ML-r²SCAN+rVV10 with HSE06 band edges predicts that the Si (100) [Fd3̄m]/Si (111) [Fd3̄m] heterojunction, lattice match 4 has a ΔEc (film relative to the substrate) of 0.02 eV. ML-r²SCAN+rVV10 with HSE06 band edges predicts that the Bi₂GeTe₄ (0001) [R3̄m]/BaH₂ (001) [Pnma] heterojunction has a ΔEc (film relative to the substrate) of -3.45 eV. ML-r²SCAN+rVV10 with HSE06 band edges gives the In₆S₇ (100) [P2₁/m]/SnSe (100) [Pnma] heterojunction a ΔEc (film relative to the substrate) of -0.42 eV. ML-r²SCAN+rVV10 with HSE06 band edges predicts that the BaTiO₃ (112̄0) [R3m]/CdSnAs₂ (101) [I4̄2d] heterojunction has a ΔEc (film relative to the substrate) of 0.48 eV. ML-r²SCAN+rVV10 with HSE06 band edges gives the TeO₂ (101) [P4₁2₁2]/RuP₂ (010) [Pnnm] heterojunction a ΔEc (film relative to the substrate) of 1.40 eV. ML-r²SCAN+rVV10 with HSE06 band edges gives the BaSe₃ (100) [P4̄2₁m]/Na₂Te (111) [Fm3̄m] heterojunction a ΔEc (film relative to the substrate) of -1.43 eV. ML-r²SCAN+rVV10 with HSE06 band edges predicts that P-3m1 BaMg2Sb2(0001) on R-3 In6WO12(0001) has a ΔEc (film relative to the substrate) of 0.85 eV. ML-r²SCAN+rVV10 with HSE06 band edges predicts that the In₄Sn₃O₁₂ (011̄) [P1̄]/AlInN₂ (110) [Pmc2₁] [wurtzite (10-10)] heterojunction has a ΔEc (film relative to the substrate) of -1.23 eV. ML-r²SCAN+rVV10 with HSE06 band edges predicts that the KTaO₃ (110) [Pm3̄m]/SiC (110) [F4̄3m] heterojunction has a ΔEc (film relative to the substrate) of -1.13 eV. ML-r²SCAN+rVV10 with HSE06 band edges predicts that P21/m TiS3(10-1) on P-4m2 InGaP2(112) [zincblende (110)] has a ΔEc (film relative to the substrate) of -0.67 eV. ML-r²SCAN+rVV10 with HSE06 band edges predicts that the CdS (110) [F4̄3m]/RuAs₂ (010) [Pnnm] heterojunction, lattice match 2 has a ΔEc (film relative to the substrate) of 0.32 eV. ML-r²SCAN+rVV10 with HSE06 band edges gives Cmc21 Mg2PN3(100) on I-43d Th3P4(100) a ΔEc (film relative to the substrate) of 3.08 eV. ML-r²SCAN+rVV10 with HSE06 band edges predicts that the Al₄SiC₄ (101̄0) [P6₃mc]/Ba₂MgWO₆ (111) [Fm3̄m] heterojunction has a ΔEc (film relative to the substrate) of 0.71 eV. ML-r²SCAN+rVV10 with HSE06 band edges predicts that the PbO (100) [Pbcm]/GdGaO₃ (001) [Pnma] heterojunction (remark: 4f levels left out) has a ΔEc (film relative to the substrate) of -1.60 eV. ML-r²SCAN+rVV10 with HSE06 band edges predicts that Pm-3m LaAlO3(110) on Fm-3m CaS(100) has a ΔEc (film relative to the substrate) of -0.36 eV. ML-r²SCAN+rVV10 with HSE06 band edges gives the SrN₂O₆ (110) [Pa3̄]/TiO₂ (110) [P4₂/mnm] heterojunction a ΔEc (film relative to the substrate) of 0.96 eV. ML-r²SCAN+rVV10 with HSE06 band edges gives Fm-3m MgSe(100) on Fd-3m Si(110), fit 2 a ΔEc (film relative to the substrate) of -0.13 eV. ML-r²SCAN+rVV10 with HSE06 band edges gives P63/mmc ScAl3C3(0001) on P63/mmc BN(0001), fit 2 a ΔEc (film relative to the substrate) of 0.06 eV. ML-r²SCAN+rVV10 with HSE06 band edges gives the MgCl₂ (0001) [P3̄m1]/Rb₂PbCl₆ (111) [Fm3̄m] heterojunction a ΔEc (film relative to the substrate) of 3.57 eV. ML-r²SCAN+rVV10 with HSE06 band edges gives the TcP₃ (100) [Pnma]/Al₅C₃N (0001) [P6₃/mmc] heterojunction a ΔEc (film relative to the substrate) of -0.92 eV. ML-r²SCAN+rVV10 with HSE06 band edges predicts that the Mg₄Ta₂O₉ (0001) [P3̄c1]/CdS (110) [F4̄3m] heterojunction has a ΔEc (film relative to the substrate) of 2.76 eV. ML-r²SCAN+rVV10 with HSE06 band edges gives the Bi₂TeO₅ (100) [Aem2]/SrBi₂O₄ (100) [C2/m] heterojunction a ΔEc (film relative to the substrate) of -0.73 eV. ML-r²SCAN+rVV10 with HSE06 band edges gives the BaF₂ (110) [Fm3̄m]/K₂S (110) [Fm3̄m] heterojunction a ΔEc (film relative to the substrate) of 1.03 eV. ML-r²SCAN+rVV10 with HSE06 band edges gives the CaS (100) [Fm3̄m]/KLaS₂ (101̄1) [R3̄m] heterojunction a ΔEc (film relative to the substrate) of 0.36 eV. ML-r²SCAN+rVV10 with HSE06 band edges gives the Li₂CN₂ (101) [I4/mmm]/CaMg₂N₂ (0001) [P3̄m1] heterojunction a ΔEc (film relative to the substrate) of -0.35 eV. ML-r²SCAN+rVV10 with HSE06 band edges predicts that the MgGeO₃ (010) [C2/c]/Ga₂AsP (100) [P4̄m2] [zincblende (110)] heterojunction has a ΔEc (film relative to the substrate) of -0.34 eV. ML-r²SCAN+rVV10 with HSE06 band edges gives the ZnSe (110) [F4̄3m]/SnO₂ (100) [P4₂/mnm] heterojunction, lattice match 3 a ΔEc (film relative to the substrate) of 2.03 eV. ML-r²SCAN+rVV10 with HSE06 band edges predicts that the GeSe (100) [Pnma]/Ga₂O₃ (100) [C2/m] heterojunction, lattice match 2 has a ΔEc (film relative to the substrate) of 0.22 eV. ML-r²SCAN+rVV10 with HSE06 band edges predicts that the Mg₂Si (110) [Fm3̄m]/MoSe₂ (0001) [P6₃/mmc] heterojunction has a ΔEc (film relative to the substrate) of -0.04 eV. ML-r²SCAN+rVV10 with HSE06 band edges gives the HfO₂ (001) [Pbca]/Ca₂ZnN₂ (001) [I4/mmm] heterojunction a ΔEc (film relative to the substrate) of 0.46 eV. ML-r²SCAN+rVV10 with HSE06 band edges predicts that F-43m SiC(110) on P42/nmc ZrO2(001) has a ΔEc (film relative to the substrate) of -0.71 eV. ML-r²SCAN+rVV10 with HSE06 band edges predicts that the IrP₃ (100) [Im3̄]/Ga₂O₃ (100) [C2/m] heterojunction has a ΔEc (film relative to the substrate) of -0.16 eV.